Estimated by a model fitted to DFT

When Re at a site normally held by Ga paired with an extra Be atom between lattice sites at nearest-neighbour distance in wurtzite GaN is calculated with estimated HSE06 (remark: shallow levels aren't counted), the transition level below conduction band (+3/+2) is 1.91 eV. When Ge on Zr's site next to interstitial vanadium (V, which isn't a vacancy) in monoclinic ZrO2 (P21/c) is calculated with ML-HSE06 (remark: shallow levels aren't counted), the E_CBM - E(0/−) is 1.49 eV. When the C_Ga-Lu_Ga complex in zinc-blende GaSb is calculated with ML-estimated HSE06 (remark: shallow levels aren't counted), the transition level below conduction band (+1/-1) is 0.16 eV. When a nearest-neighbor pair of a vacant S site and substitutional F on the S sublattice in tungstenite (WS2) (P63/mmc) is calculated with estimated HSE06 (remark: shallow levels aren't counted), the CBM-referenced depth of ε(0/-1) is 0.43 eV. We ran estimated HSE06 on W substituting for Mo in the first coordination shell of Ba at a site normally held by Mo in 2H-MoS2 (P63/mmc) (remark: shallow levels aren't counted) and found that its CBM-referenced depth of ε(0/-1) is 1.01 eV. When a nearest-neighbor pair of a silicon vacancy and fluorine on the silicon site in silicon is calculated with ML-estimated HSE06 (remark: shallow levels aren't counted), the CBM-referenced depth of ε(0/-1) is 0.19 eV. We ran ML-predicted HSE06 on a complex of a single B atom replacing Si and Cl on the C sublattice at nearest-neighbour separation in 3C-SiC (remark: shallow levels aren't counted) and found that its CBM-referenced depth of ε(+2/+1) is 0.32 eV. We ran ML-estimated HSE06 on the Al_In-C_i complex in zinc-blende InP (F-43m) (remark: shallow levels aren't counted) and found that its depth of the +1/0 level below the CBM is 0.76 eV.